compound & space group & method & remark & predicted least direct gap [eV] \\
\hline
TmWO4Cl & C2/m & ML-HSE06 & 4f levels left out & 4.86 \\
Ba4GaON3 & Pbca & ML-HSE06 & - & 2.20 \\
KRaEuF11 & P-31m & ML-r2SCAN & - & 0.46 \\
C10H6Br2O2Pt3 & P-1 & ML-HSE06 & - & 2.24 \\
Ba2SnGeP2O11 & P222 & ML-HSE06 & - & 5.59 \\
NdTiNbO6 & Pna21 & ML-HSE06 & 4f levels left out & 4.67 \\
K6SBr4 & P4/mnc & ML-HSE06 & - & 3.10 \\
K5AmO6 & C2/m & ML-HSE06 & - & 3.05 \\
LiSb3O4I2 & Pnn2 & ML-r2SCAN & - & 2.27 \\
C8H14CuO12 & P21 & ML-r2SCAN+U+rVV10 & - & 2.44 \\
La7Nb3Te4O30 & Pmmm & ML-HSE06 & - & 4.23 \\
Rb4Nb2Se5S5Cl2 & P21/m & ML-r2SCAN+rVV10 & - & 1.60 \\
GePMoO6 & Pc & ML-HSE06 & - & 2.31 \\
GeSeBr2 & Pna21 & ML-HSE06 & - & 3.36 \\
KBiP2S6 & P21 & ML-HSE06 & - & 3.22 \\
InAsS3 & Cmc21 & ML-GW (G₀W₀@r2SCAN) & - & 2.17 \\